Estimated by a model fitted to DFT

| formula | symmetry | case | functional | result |
|---|---|---|---|---|
| c-boron nitride | - | (F_N + Sn_B) complex | estimated HSE06 | complex binding energy for (F_N–Sn_B)⁻³ from F_N⁻² + Sn_B⁻¹ (positive = bound) 4.24 eV |
| hexagonal gallium mononitride | - | (F_N + Zr_Ga) complex | surrogate HSE06 | complex binding energy for (F_N–Zr_Ga)⁺³ from F_N⁺² + Zr_Ga⁺¹ (positive = bound) -1.03 eV |
| hafnium zirconate | Pc | (Ba_Zr + La_Hf) complex, ordered mixed crystal | ML-estimated HSE06 | complex binding energy for (Ba_Zr–La_Hf)⁺² from Ba_Zr⁺¹ + La_Hf⁺¹ (positive = bound) 0.27 eV |
| diamond-cubic germanium | - | (N_Ge + Fᵢ) complex | estimated HSE06 | complex binding energy for Fermi energy at the conduction band edge (positive = bound) 0.31 eV |